{"formula": "cubic CdSe(100)/tetragonal Sr4As2O(001) heterojunction", "xc": "ML-r2SCAN+rVV10 with HSE06 band edges", "VBM of CdSe relative to Sr4As2O [eV]": -0.82}
{"formula": "ZnO(0001) covered by Ni3Ge", "xc": "ML-r2SCAN meta-GGA", "interfacial energy γ [J m⁻²]": 1.56}